Surrogate-model predictions (not first-principles results):

ML-r2SCAN+rVV10 gives orthorhombic KHgI<sub>3</sub>·H<sub>2</sub>O (Pna2<sub>1</sub>, orthorhombic) an electron band mass of 0.36 m0.
ML-r2SCAN+rVV10 gives monoclinic Rb<sub>3</sub>Sr<sub>2</sub>NpS<sub>6</sub> (C2/m, monoclinic) an electron band mass of 6.0 m0.
ML-r2SCAN+rVV10 predicts that C12H13NO3 (P21) has an electron band mass of 7.0 m0.
ML-r²SCAN gives NdSiBO5 (P31) an electron band mass of 2.38 m0.
ML-r2SCAN+rVV10 predicts that C4H16Mg2O15S (P-4m2) has an electron band mass of 4.8 m0.
ML-r2SCAN+rVV10, without spin-orbit coupling, over all directions gives Y3AgGeO7 (P63) an electron band mass of 0.54 m0.
ML-r2SCAN+U+rVV10 gives Rb2ZnBr2Cl4 (I4/mmm) an electron band mass of 0.53 m0.
ML-r²SCAN predicts that monoclinic Sr<sub>2</sub>MgO<sub>2</sub>F<sub>2</sub> (C2/m, monoclinic) has an electron band mass of 0.49 m0.
ML-r²SCAN predicts that BeMoO4 (Cmc21) has an electron band mass of 2.13 m0.
ML-r²SCAN gives monoclinic Rb<sub>2</sub>PbMg<sub>3</sub>O<sub>6</sub> (C2/m, monoclinic) an electron band mass of 0.50 m0.
ML-r²SCAN predicts that K4ThMo4O16 (I41/a) has an electron band mass of 5.4 m0.
ML-r2SCAN+U predicts that TlFeW2O8 (Amm2) has an electron band mass of 5.2 m0.
ML-r2SCAN+rVV10 predicts that tetragonal Sc<sub>5</sub>AgSe<sub>8</sub> (I-4, tetragonal) has an electron band mass of 1.23 m0.
ML-r2SCAN+rVV10 gives rhombohedral KScNa<sub>2</sub>Cl<sub>6</sub> (R-3, rhombohedral) an electron band mass of 16.4 m0.
ML-r2SCAN+U gives monoclinic Cs<sub>2</sub>U<sub>3</sub>MoO<sub>12</sub> (P2<sub>1</sub>/m, monoclinic) an electron band mass of 16.3 m0.
ML-r2SCAN+rVV10 predicts that orthorhombic LiYUSe<sub>4</sub> (Imma, orthorhombic) has an electron band mass of 4.0 m0.